Predictions of a model fitted to DFT for known or invented materials

Calculations on the (11-20) surface of Na3CrH6 (R-3) with ML-r²SCAN yield an ionization energy of 3.95 eV.
Calculations on crystalline Zr3MoC4 on amorphous HfO2 with 4.5 O/nm² between them with ML-r²SCAN (remark: a learned potential made the glass) yield a unrelaxed work of separation of 3.30 J/m².